Machine-learning estimates, not calculations

formula; space group; system; functional; remark; result
monoclinic gallium oxide; -; Nb_Ga–Zr_Ga; ML-predicted HSE06; shallow levels aren't counted; charge-state transition level (2+/+) under the CBM 1.01 eV
theta-alumina; -; Na_Al–Cu_i; ML-estimated HSE06; shallow levels aren't counted; charge-state transition level (+/0) under the CBM 5.39 eV
4H-SiC; P63mc; Mg on Si's site next to interstitial Mn; ML-HSE06; shallow levels aren't counted; charge-state transition level (+/0) under the CBM 1.87 eV